the InGaP$_{2}$ (110)/HfGe interface was studied in ML-r2SCAN, where its interface energy equals 0.4 J/m².
Within ML-r2SCAN, the c-BN (110)/VAu$_{2}$ interface is found to have an interface energy of 3.3 J/m².
Within ML-r2SCAN, the CdZnTe$_{2}$ (001)/Sc$_{3}$RuC$_{4}$ interface is found to have an interface energy of -0.3 J/m².
the Si (001)/ErAu interface, with N segregation was studied in ML-r2SCAN, where its interface energy equals 0.1 J/m².
Within ML-r2SCAN, the ZnS (001)/Ni$_{2}$B interface is found to have an interface energy of 1.7 J/m².
the InGaP$_{2}$ (001)/ReSi interface was studied in ML-r2SCAN, where its interface energy equals 1.4 J/m².
V3Si on 4H-SiC(000-1) was studied in ML-r2SCAN, where its interface energy equals 2.0 J/m².
the Ga$_{2}$AsSb (001)/PtSn$_{2}$ interface was studied in ML-r2SCAN, where its interface energy equals 0.6 J/m².
Within ML-r2SCAN, the CdZnTe$_{2}$ (110)/TaNi$_{2}$Ga interface is found to have an interface energy of 1.0 J/m².
Ta2Co on ZnO(0001) was studied in ML-r2SCAN, where its interface energy equals -2.0 J/m².
Within ML-r2SCAN, MoNi4 on AlN(000-1) is found to have an interface energy of 2.6 J/m².
the ZnTe (110)/ScZn interface was studied in ML-r2SCAN, where its interface energy equals -0.1 J/m².
Within ML-r2SCAN, TiRu on H-terminated diamond(111) is found to have an interface energy of 1.7 J/m².
Within ML-r2SCAN, the Si (111)/Re$_{2}$P interface, with B segregation is found to have an interface energy of 1.1 J/m².
the SiGe (110)/CuS$_{2}$ interface was studied in ML-r2SCAN, where its interface energy equals -0.2 J/m².
Within ML-r2SCAN, the GaSb (001)/Pd$_{3}$Pb interface is found to have an interface energy of -0.1 J/m².
Within ML-r2SCAN, TaNi2 on ZnTe(001) is found to have an interface energy of 1.3 J/m².
the InP (001)/La$_{5}$Si$_{3}$ interface was studied in ML-r2SCAN, where its interface energy equals -1.5 J/m².
Within ML-r2SCAN, the SiGe (110)/V$_{2}$Ga$_{5}$ interface is found to have an interface energy of 1.0 J/m².
the c-BN (001)/Pd$_{2}$Ga interface was studied in ML-r2SCAN, where its interface energy equals 4.9 J/m².
Within ML-r2SCAN, the GaSb (001)/TaNi$_{3}$ interface is found to have an interface energy of 0.9 J/m².
Within ML-r2SCAN, RhTe2 on Si(001), with segregated Ge is found to have an interface energy of 0.6 J/m².
Within ML-r2SCAN, the InAs (001)/BePd interface is found to have an interface energy of 0.8 J/m².
Within ML-r2SCAN, the 6H-SiC (0001)/NbS interface is found to have an interface energy of 1.6 J/m².
the Si (111)/Pd$_{5}$B$_{2}$ interface, with Ir segregation was studied in ML-r2SCAN, where its interface energy equals -0.3 J/m².
Within ML-r2SCAN, the AlGaAs$_{2}$ (110)/TiC interface is found to have an interface energy of 0.8 J/m².
Within ML-r2SCAN, the Ge (110)/Ti$_{2}$N interface is found to have an interface energy of 1.1 J/m².
the 6H-SiC (0001)/Nb$_{5}$Si$_{3}$ interface was studied in ML-r2SCAN, where its interface energy equals 2.5 J/m².
the CdZnTe$_{2}$ (001)/Ba interface was studied in ML-r2SCAN, where its interface energy equals -3.9 J/m².
Within ML-r2SCAN, the O-terminated diamond (001)/RhBi interface is found to have an interface energy of -1.3 J/m².
the AlP (001)/CoSi interface was studied in ML-r2SCAN, where its interface energy equals 1.9 J/m².
the Ga$_{2}$AsSb (001)/YTe interface was studied in ML-r2SCAN, where its interface energy equals -0.2 J/m².